A fitted model's guesses for materials that may not exist.

ML-HSE06 + SOC run on InGaAs (81.25% In)/GaPSb (50% Sb) (substrate: In0.125Al0.875Sb(001)) (remark: this method failed a lab check) finished: conduction band step from In0.8125Ga0.1875As to GaP0.5Sb0.5 = 0.6 eV